Estimated by a model fitted to DFT

Crystal; Functional; Remark; Work of separation W_sep [J m⁻²]
Bi(0001)/trigonal La₂O₃(01-11) stack; surrogate r²SCAN+rVV10; this method failed a lab check: work of separation; 0.39
FePd(001)/Pd₂₀Te₇(11-20) stack; surrogate r²SCAN+rVV10; -; 3.45
MoP(0001)/CaMg₂Bi₂(0001) stack; surrogate r²SCAN+rVV10; this method failed a lab check: work of separation; 2.16
Pd₃Sn(111)/ScRh₃(111) stack; surrogate r²SCAN+rVV10; -; 3.82
P6/mmm LaCu2(10-11) on I4/mcm Cr5B3(001); surrogate r²SCAN+rVV10; -; 3.16
Ti₅Si₃(10-10)/ErMg(110) stack; surrogate r²SCAN+rVV10; -; 2.98
LiZnP(110)/cubic GeTe(110) stack; surrogate r²SCAN+rVV10; -; 0.79
Bi₄Se₃(0001)/Tc(0001) stack; surrogate r²SCAN+rVV10; -; 2.09
Ta₃AlC₂(0001)/AgBr(111) stack; surrogate r²SCAN+rVV10; this method failed a lab check: work of separation; 1.81
LaMg₂(100)/Ag₂F(01-11) stack; surrogate r²SCAN+rVV10; -; 3.21
MnSb(10-10)/BaMoO₄(001) stack; surrogate r²SCAN+rVV10; this method failed a lab check: work of separation; 0.36
W₅Si₃(110)/LiZnN(110) stack; surrogate r²SCAN+rVV10; this method failed a lab check: work of separation; 2.83
TmTl(110)/Na(110) stack; surrogate r²SCAN+rVV10; -; 0.98
HfRu(110)/LaRhO₃(100) stack; surrogate r²SCAN+rVV10; this method failed a lab check: work of separation; 4.5
HoRh(110)/B₆P(10-11) stack; surrogate r²SCAN+rVV10; this method failed a lab check: work of separation; 3.32
Ni₂Si(001)/BeSiN₂(010) stack; surrogate r²SCAN+rVV10; this method failed a lab check: work of separation; 2.05
Cu(001) on VSi2(0001) (C40 structure); surrogate r²SCAN+rVV10; this method has passed no lab check, and failed one on pairs that react; 3.36
I4/mmm La2BiO2(101) on P-3m1 Ni2In3(0001); surrogate r²SCAN+rVV10; -; 1.44
DyH₂(111)/SrPd₅(0001) stack; surrogate r²SCAN+rVV10; -; 2.96
K₂O(111)/MgBr₂(0001) stack; surrogate r²SCAN+rVV10; -; 0.19
Ni₂In₃(01-11)/tetragonal YSi₂(103) stack; surrogate r²SCAN+rVV10; -; 1.71
Ti₃AlN(110)/ZrMo₂O₈(001) stack; surrogate r²SCAN+rVV10; this method failed a lab check: work of separation; 4.24
Y₄C₅(100)/SrF₂(111) stack; surrogate r²SCAN+rVV10; this method failed a lab check: work of separation; 0.6
Co₂Si(100)/CaMoO₄(112) stack; surrogate r²SCAN+rVV10; this method failed a lab check: work of separation; 1.48